# A fitted model's guesses for known or invented materials (not first-principles results)

- monoclinic sodium hydrogen phosphoramidate (NaPO$_3$NH$_3$) (space group P2$_1$/c), temp. 300 K: ML-DFT (r2SCAN) lattice thermal conductivity without isotope scattering 2.50 W/mK
- Ba7GeTa16O48 (space group P31m): ML-DFT (r2SCAN) average lattice thermal conductivity κ$_L$ at 300 K without isotope scattering (Boltzmann transport equation, r2SCAN) 1.55 W/mK
- trigonal Cd$_3$Se$_2$S (space group P3m1), temp. 300 K: ML-r2SCAN+rVV10 lattice thermal conductivity without isotope scattering 6.0 W/mK
- orthorhombic NaScSnSe$_4$ (space group Imma), temp. 300 K: ML-DFT (r2SCAN) lattice thermal conductivity without isotope scattering 2.01 W/mK